Estimated by a model fitted to DFT

Q: What does ML-r2SCAN+rVV10 give for tetragonal BaCu2O2(001) on a cubic BeS(100) substrate?
A: The work of separation (WoS) is 1.61 J/m².

Q: What does ML-r2SCAN+rVV10 give for cubic MgAl2O4(100) on a chalcopyrite CaGeN2(001) substrate?
A: The work of separation (WoS) is 3.08 J/m².

Task: estimate the ML-r2SCAN+rVV10 result for hexagonal Dy(0001) on a β-W(111) substrate.
Answer: work of separation (WoS) 4.24 J/m²

Task: estimate the ML-r2SCAN+rVV10 result for Fm-3m Yb(111) on F-43m CdTe(100) (remark: this method failed a lab check: work of separation).
Answer: work of separation (WoS) 1.15 J/m²